Estimated by a model fitted to DFT

Formula	Theory	Remark	Result
I23 Bi12SiO20(110) on I-43d Bi4Ge3O12(110)	surrogate r²SCAN+rVV10	-	separation work 1.32 J/m^2
P6/mmm NbAu2(10-10) on P-3m1 CaO2H2(0001)	surrogate r²SCAN+rVV10	this method failed a lab check: work of separation	separation work 1.6 J/m^2
YSF(0001) [P6_3/mmc] grown on Ge2As2Te5(0001) [P-3m1]	surrogate r²SCAN+rVV10	-	separation work 0.35 J/m^2
V(110) bonded to Ta2O5(111) (B-type pentoxide type)	surrogate r²SCAN+rVV10	this method failed a lab check: a work of adhesion's change between two substrates	ideal work of separation (W_sep) 2.74 J/m^2
P6/mmm BaAg5(11-21) on P63/mmc Ru(0001)	surrogate r²SCAN+rVV10	-	separation work 2.56 J/m^2
SrNb4O6(001) [P4/mmm] grown on Cu3Al(021) [Pmmn]	surrogate r²SCAN+rVV10	-	separation work 1.64 J/m^2
MgB7(001) [Imma] grown on AlInN2(100) [Pmc2_1] [wurtzite (11-20)]	surrogate r²SCAN+rVV10	-	separation work 3.2 J/m^2
TbZn(100) [Pm-3m] grown on Fe(110) [Im-3m]	surrogate r²SCAN+rVV10	-	separation work 3.65 J/m^2
Pb(111) on ScN(001) (rock salt structure)	surrogate r²SCAN+rVV10	this method failed its lab check	ideal work of separation (W_sep) 0.62 J/m^2
YZn(100) [Pm-3m] grown on Ba3V2O8(0001) [R-3m]	surrogate r²SCAN+rVV10	this method failed a lab check: work of separation	separation work 0.57 J/m^2
PrCd(110) [Pm-3m] grown on Sr2Ta2O7(010) [Cmcm]	surrogate r²SCAN+rVV10	this method failed a lab check: work of separation	separation work 1.33 J/m^2
TmAu(100) [Pm-3m] grown on LaNi2(100) [Fd-3m]	surrogate r²SCAN+rVV10	-	separation work 2.91 J/m^2